Surrogate-model predictions

Compound, Theory, Interface separation energy [J m-2]
Ca (111) [Fm-3m] deposited on SrMg (111) [Pm-3m], estimated r2SCAN+rVV10, 1.04
RbCl (100) [Fm-3m] deposited on HfSe2 (0001) [P-3m1], estimated r2SCAN+rVV10, 0.22